Neural-network predictions for known or invented materials (not simulated directly)

With ML-DFT-r2SCAN, we obtain for Hf2Fe9Ge2B2 (P1) an elastic constant C<sub>44</sub> of 91 GPa. With ML-DFT-r2SCAN, we obtain for Be<sub>2</sub>B<sub>5</sub>C<sub>5</sub> (#11) an elastic constant C<sub>44</sub> of 119 GPa. Calculations on Ba<sub>12</sub>Mg<sub>3</sub>Ga<sub>8</sub>Pd<sub>5</sub>F<sub>2</sub> (#6) with ML-DFT-r2SCAN yield an elastic constant C<sub>44</sub> of 16 GPa. Calculations on MgCuBi<sub>3</sub>As<sub>3</sub>O<sub>12</sub> (#4) with ML-DFT-r2SCAN yield an elastic constant C<sub>44</sub> of 31 GPa. With ML-r²SCAN+rVV10, we obtain for LiGeBi3Se7 (P-3m1) an elastic constant C<sub>44</sub> of 14 GPa. Calculations on K<sub>7</sub>O<sub>2</sub>Cl<sub>3</sub> (#139) with ML-DFT-r2SCAN yield an elastic constant C<sub>44</sub> of 8 GPa. Calculations on Cu6PtF12 (R-3) with ML-DFT-r2SCAN yield an elastic constant C<sub>44</sub> of 18 GPa. Calculations on Mg<sub>2</sub>CuPd<sub>2</sub>Pt (#1) with ML-DFT-r2SCAN yield an elastic constant C<sub>44</sub> of 57 GPa. Calculations on TbAgIn<sub>2</sub> (#63) with ML-DFT-r2SCAN yield an elastic constant C<sub>44</sub> of 38 GPa. Calculations on CaNSe (P21/c) with ML-r²SCAN+rVV10 yield an elastic constant C<sub>44</sub> of 18 GPa. Calculations on CuZnHfS3 (Cmcm) with ML-DFT-r2SCAN yield an elastic constant C<sub>44</sub> of 17 GPa. With ML-DFT-r2SCAN, we obtain for Bi<sub>2</sub>BPt<sub>6</sub>Cl<sub>4</sub>O<sub>8</sub> (#2) an elastic constant C<sub>44</sub> of 19 GPa. Calculations on SrSi<sub>2</sub>B<sub>2</sub> (#129) with ML-DFT-r2SCAN yield an elastic constant C<sub>44</sub> of 87 GPa. Calculations on Ca<sub>5</sub>GeSi<sub>2</sub> (#140) with ML-DFT-r2SCAN yield an elastic constant C<sub>44</sub> of 35 GPa. With ML-r²SCAN+U, we obtain for TiNb3O2Cl7 (C2/c) an elastic constant C<sub>44</sub> of 16 GPa. With ML-DFT-r2SCAN, we obtain for GaNi<sub>12</sub>Pt<sub>7</sub>Au<sub>4</sub> (#123) an elastic constant C<sub>44</sub> of 96 GPa. With ML-DFT-r2SCAN, we obtain for LaPd<sub>3</sub>Ge (#129) an elastic constant C<sub>44</sub> of 38 GPa. With ML-PBEsol+U, we obtain for CrGeRuO<sub>6</sub> (#102) an elastic constant C<sub>44</sub> of 123 GPa. Calculations on HfRh5Al4 (P4/mmm) with ML-DFT-r2SCAN yield an elastic constant C<sub>44</sub> of 108 GPa. Calculations on Pd<sub>2</sub>AuGa (#139) with ML-DFT-r2SCAN yield an elastic constant C<sub>44</sub> of 60 GPa. With ML-DFT-r2SCAN, we obtain for TaMnCoRu (Pmmm) an elastic constant C<sub>44</sub> of 124 GPa. With ML-r²SCAN+rVV10, we obtain for RuBi<sub>4</sub> (#190) an elastic constant C<sub>44</sub> of 16 GPa. With ML-DFT-r2SCAN, we obtain for Hf<sub>4</sub>PSe<sub>5</sub> (#12) an elastic constant C<sub>44</sub> of 47 GPa. With ML-DFT-r2SCAN, we obtain for Hf<sub>3</sub>AuC (#221) an elastic constant C<sub>44</sub> of 92 GPa. Calculations on SrLaCuGe<sub>2</sub> (#119) with ML-DFT-r2SCAN yield an elastic constant C<sub>44</sub> of 34 GPa. Calculations on TmCoIr (#62) with ML-DFT-r2SCAN yield an elastic constant C<sub>44</sub> of 64 GPa. With ML-DFT-r2SCAN, we obtain for Sc2LiS (R-3m) an elastic constant C<sub>44</sub> of 25 GPa. With ML-DFT-r2SCAN, we obtain for CaIn<sub>2</sub>CuAs (#129) an elastic constant C<sub>44</sub> of 24 GPa. With ML-DFT-r2SCAN, we obtain for TaNi6Cu5 (P2/m) an elastic constant C<sub>44</sub> of 98 GPa. With ML-DFT-r2SCAN, we obtain for Al<sub>7</sub>Cu<sub>3</sub>As<sub>7</sub>Rh<sub>3</sub> (#12) an elastic constant C<sub>44</sub> of 47 GPa. With ML-DFT-r2SCAN, we obtain for La<sub>4</sub>Ir<sub>3</sub>Au (#25) an elastic constant C<sub>44</sub> of 23 GPa. Calculations on Y<sub>4</sub>Mg<sub>2</sub>Al<sub>8</sub>InRh (#164) with ML-DFT-r2SCAN yield an elastic constant C<sub>44</sub> of 50 GPa.